Machine-learning estimates, not calculations

## P63/mmc Mg(0001) on Im-3m Mo(100)
surrogate r²SCAN+rVV10 results
work of separation: 2.68 J/m²

## W(110) (Pm-3n)/PbCl2(101) (Pnma)
surrogate r²SCAN+rVV10 results
remark: this method failed a lab check: work of separation
work of separation: 1.58 J/m²

## NbIr3(111) (Pm-3m)/Ta2C(0001) (P-3m1)
surrogate r²SCAN+rVV10 results
work of separation: 6.08 J/m²

## TaN(10-11) (P-6m2)/RuGe(110) (P2_13)
surrogate r²SCAN+rVV10 results
remark: this method failed a lab check: work of separation
work of separation: 3.86 J/m²

## AlB2(0001) (P6/mmm)/4H SiC(10-10)
surrogate r²SCAN+rVV10 results
remark: this method failed a lab check: work of separation
work of separation: 3.1 J/m²

## NdPt2(110) (Fd-3m)/ScPt(110) (Pm-3m)
surrogate r²SCAN+rVV10 results
work of separation: 2.92 J/m²

## NiSi2(111) (Fm-3m)/CoGe(100) (C2/m)
surrogate r²SCAN+rVV10 results
work of separation: 2.45 J/m²

## Ag(111) (Fm-3m)/NiB(010) (Cmcm)
surrogate r²SCAN+rVV10 results
work of separation: 2.24 J/m²

## BP(110) (F-43m)/ZrS3(001) (P2_1/m)
surrogate r²SCAN+rVV10 results
work of separation: 0.45 J/m²

## B6As(10-11) (R-3m)/Ar(110) (Fm-3m)
surrogate r²SCAN+rVV10 results
work of separation: 0.21 J/m²

## OsAl2(101) (I4/mmm)/ZrO2(110) (Fm-3m)
surrogate r²SCAN+rVV10 results
work of separation: 2.11 J/m²

## Al(111) (Fm-3m)/Mo3Ga(110) (Pm-3n)
surrogate r²SCAN+rVV10 results
work of separation: 4.64 J/m²

## YH2(111) (Fm-3m)/Mo3Ga(111) (Pm-3n)
surrogate r²SCAN+rVV10 results
work of separation: 2.61 J/m²

## YB12(110) (Fm-3m)/ZrW2(100) (Fd-3m)
surrogate r²SCAN+rVV10 results
work of separation: 5.29 J/m²

## Sr2Ru3O10(100) (C2/m)/GaN(0001)A (P6_3mc)
surrogate r²SCAN+rVV10 results
remark: this method failed a lab check: work of separation
work of separation: 1.74 J/m²

## Li(110) on B-ended ReB2(0001) (rhenium diboride structure)
surrogate r²SCAN+rVV10 results
remark: this method has passed no lab check, and failed one on pairs that react
work of separation: 2.76 J/m²